In0.3125Ga0.6875As0.75Sb0.25/In0.8125Ga0.1875As0.5P0.5 on InP(001) by ML-HSE06 + spin-orbit coupling (remark: this method failed a lab check) -> hole barrier from the first layer into the second 0.5 eV
ZnSe0.8125S0.1875/Ga0.625In0.375P (substrate: GaAs(001)) by ML-HSE06 + spin-orbit coupling (remark: this method failed a lab check) -> hole barrier from the first layer into the second -0.5 eV